crystal  symmetry  system  method  remark  result
amorphous Ge0.15Si0.16Sb0.1Te0.59  -  -  ML-r²SCAN+rVV10  a learned potential made the glass  formation energy per atom (E_form) 0.03 eV atom⁻¹
Bi dissolved in Cu at 900 K  -  -  ML-DFT-r2SCAN  -  Gibbs energy of GB segregation -1.00 eV
C  P63/mmc  dilute Ge solute  ML-r²SCAN+rVV10  -  impurity solution energy relative to its pure element 6.00 eV
Ag2MgSiTe3S  Cm  -  ML-GW (G₀W₀@HSE06)  -  predicted Eg 1.93 eV
Ba3CaSn2 (0 1 0) surface  Ibam  -  ML-DFT-r2SCAN  -  ionization potential 2.04 eV
Zr3Ag2Al7  Pmm2  -  ML-DFT-r2SCAN  -  plasma frequency ωp 3.18 eV
Au(001) on Hf-ended SrHfO3(010) (orthorhombic perovskite structure)  -  -  ML-r²SCAN+rVV10  this method failed a lab check  work of separation 1.08 J/m²
Ag18Sc17PS36  P-3m1  -  ML-B3LYP  -  formation enthalpy -1.36 eV atom⁻¹
Sr2GaTaO6  I4/m  -  ML-r²SCANh  -  high-frequency dielectric constant ε∞ 4.03
amorphous As8Se38S45Pb9  -  -  ML-r²SCAN with HSE06's shift  a learned potential made the glass; this method failed a lab check  predicted optical gap E_opt from Tauc extrapolation 1.45 eV
KTe3O6F  R-3  -  ML-DFT-r2SCAN  -  hole eff. mass 3.15 mₑ
SrMg3O4  Pm-3m  -  ML-DFT-r2SCAN  -  static dielectric constant 29.1
Ga2TeS2  Cc  Cl substituting for S (Cl_S)  ML-r²SCAN+rVV10 with HSE06 band edges  further charges may be stable  acceptor ionization energy (0/-) 1.85 eV
Sr2CuO2F2  I4/mmm  temperature: 300 K  ML-DFT-r2SCAN  -  isotopically pure lattice thermal conductivity 6.2 W m⁻¹ K⁻¹
NaF(Cs2O)2 homobilayer  -  -  ML-r²SCAN+rVV10  this method failed a lab check  work of separation 0.377 J/m²
amorphous Ni42Fe35B23  -  -  ML-DFT-r2SCAN  a learned potential made the glass; the modulus is about 15% above a fully relaxed glass's  Young's modulus 157 GPa